Compound  Symmetry  Functional  Result
CaMn₄Sn₆  I4̄2m, no. 121  ML-r2SCAN  Drude plasma energy ħΩ_p 2.26 eV
Sr2MgTeO6  R-3  ML-HSE06  electronic part of the relative permittivity (ε_el) 3.34